Surrogate-model predictions for possibly hypothetical materials (not simulated directly):

At the ML-r²SCAN+U and HSE06 level, SrCaF4 (I41/a) shows a static permittivity of 9.2. At the ML-r²SCAN+U+rVV10 and HSE06 level, CoLi2O2F (P-3m1) shows a static permittivity of 10.2. At the ML-r²SCAN and HSE06 level, Fe4Sb2O9 (P321) shows a static permittivity of 12.7. According to ML-r²SCAN, RbZnTiTaO6 (Cmc21) has a static permittivity of 22.8. At the ML-r²SCAN and r²SCAN+rVV10 level, BiGaIn2O6 (C2/c) shows a static permittivity of 19.3. At the ML-r²SCAN level, C11H12O7S (P21/m) shows a static permittivity of 4.03. At the ML-r²SCANh level, Ba4Ta2O9 (P63/m) shows a static permittivity of 15.5. At the ML-r²SCAN level, SnAlLiS4 (I-4) shows a static permittivity of 7.4. According to ML-r²SCAN, BeRb2FrF5 (P-1) has a static permittivity of 6.9. At the ML-r²SCAN0 level, γ-Mg2GeO4 shows a static permittivity of 7.6. At the ML-r²SCAN+rVV10, with HSE06's ε∞ level, CaS2 (I4/mcm) shows a static permittivity of 9.9. According to ML-r²SCAN+rVV10 and HSE06, AgGe2InTe4 (I-42m) has a static permittivity of 33.9. According to ML-r²SCAN and r²SCAN+rVV10, HfAu2S3 (C2/m) has a static permittivity of 13.3. According to ML-r²SCANh, BeMg2SiAs4 (I-4) has a static permittivity of 10.2. According to ML-r²SCAN and r²SCAN+rVV10, Dy7CsSb22Se30S14 (C2) has a static permittivity of 42.6. At the ML-r²SCAN level, Ba3LaCuAs4 (Pc) shows a static permittivity of 22.3. According to ML-r²SCAN, Si2As3PO14 (P21/c) has a static permittivity of 5.72. At the ML-r²SCANh level, Ti3Ni2O8 (P21/c) shows a static permittivity of 27.0. At the ML-r²SCAN+U and HSE06 level, MnLa2O4 (Cmce) shows a static permittivity of 37.1. At the ML-r²SCAN and HSE06 level, K2NaSrPuF11 (P-3m1) shows a static permittivity of 6.54. At the ML-HSE level, Ca3Ga3NbSi2Se14 (P321) shows a static permittivity of 20.2. According to ML-r²SCAN+rVV10 and PBEsol+U, Ga4CoZnSe8 (C2) has a static permittivity of 10.7. At the ML-r²SCAN level, BaGeOS2 (P212121) shows a static permittivity of 9.5. According to ML-r²SCAN+U and HSE06, SnMnO2 (C2/c) has a static permittivity of 21.6. At the ML-r²SCAN level, Al6Ni5O14 (Immm) shows a static permittivity of 9.5. At the ML-HSEsol level, Sr2Cs2SbP (P4mm) shows a static permittivity of 12.0. According to ML-r²SCAN+U and HSE06, Co2Mn7Li4O16 (R-3m) has a static permittivity of 11.4. At the ML-HSE level, Hf3GeO8 (C222) shows a static permittivity of 15.3. According to ML-r²SCAN, LaSrS2Cl (Cmcm) has a static permittivity of 14.3. According to ML-HSEsol, PdCa2Se (R-3m) has a static permittivity of 20.1. At the ML-r²SCAN+U and HSE06 level, Ga3CrAl8O18 (I-4m2) shows a static permittivity of 8.9. According to ML-r²SCAN, Sc4N2O2S (C2/m) has a static permittivity of 17.9.